ML estimates for possibly hypothetical materials.

Calculations on a-Sn₀.₄In₀.₂₅Li₀.₁₈Al₀.₁₇O₁.₅₂ with ML-r2SCAN+rVV10 (remark: a learned potential made the glass) yield an energy of formation of -2.07 eV per atom.
Calculations on amorphous Ge15Te39Se32S14 with ML-r2SCAN+rVV10 (remark: a learned potential made the glass) yield an energy of formation of -0.04 eV per atom.
With ML-r2SCAN+rVV10, we obtain for a-Fe₀.₃₄B₀.₃₃C₀.₀₈H₀.₂₅ (2.038 g/cc) (remark: a learned potential made the glass) an energy of formation of 0.25 eV per atom.
With ML-r2SCAN+rVV10, we obtain for amorphous silicon aluminum calcium oxynitride (Al/(Si+Al+Ca) = 0.34, Ca/(Si+Al+Ca) = 0.29, N/(N+O) = 0.5) (remark: a learned potential made the glass) an energy of formation of -2.23 eV per atom.
With ML-r2SCAN, we obtain for amorphous Fe41Co47Zn12 (remark: a learned potential made the glass) an energy of formation of 0.07 eV per atom.
With ML-r2SCAN+rVV10, we obtain for a-Ge₀.₂₆Se₀.₀₇S₀.₆₇ (remark: a learned potential made the glass) an energy of formation of -0.19 eV per atom.
Calculations on a-La₀.₅₆Si₀.₃₂Al₀.₁₂O₁.₆₆ with ML-r2SCAN+rVV10 (remark: a learned potential made the glass) yield an energy of formation of -3.51 eV per atom.
With ML-r2SCAN+rVV10, we obtain for a-Ta₀.₄₃Si₀.₂₇Se₀.₃ (remark: a learned potential made the glass) an energy of formation of -0.44 eV per atom.
With ML-r2SCAN+rVV10, we obtain for a-Al₀.₈N₀.₀₄H₀.₁₆ (1.470 g/cc) (remark: a learned potential made the glass) an energy of formation of 0.02 eV per atom.
Calculations on a-In₀.₁₆Ge₀.₁₇P₀.₁₇Se₀.₅ with ML-r2SCAN+rVV10 (remark: a learned potential made the glass) yield an energy of formation of -0.29 eV per atom.
Calculations on amorphous Si89Mo11 oxide with ML-r2SCAN+rVV10 (remark: a learned potential made the glass) yield an energy of formation of -2.90 eV per atom.
Calculations on a-Sn₀.₄₇In₀.₂₉Ge₀.₂₁Zn₀.₀₃O₁.₈₂ with ML-r2SCAN+rVV10 (remark: a learned potential made the glass) yield an energy of formation of -1.75 eV per atom.
Calculations on a-Al₀.₄₁La₀.₃₉Ti₀.₁₁Sr₀.₀₉O₁.₅₁ with ML-r2SCAN+rVV10 (remark: a learned potential made the glass) yield an energy of formation of -3.48 eV per atom.
With ML-r2SCAN+rVV10, we obtain for a-Ge₀.₅₅Te₀.₁₆Se₀.₂₉ (remark: a learned potential made the glass) an energy of formation of -0.01 eV per atom.
With ML-r2SCAN+rVV10, we obtain for amorphous aluminum boron oxynitride (B/(Al+B) = 0.43, N/(N+O) = 0.28) (remark: a learned potential made the glass) an energy of formation of -2.37 eV per atom.
Calculations on amorphous Fe47Hf27Ba26 oxide with ML-r2SCAN+rVV10 (remark: a learned potential made the glass) yield an energy of formation of -2.93 eV per atom.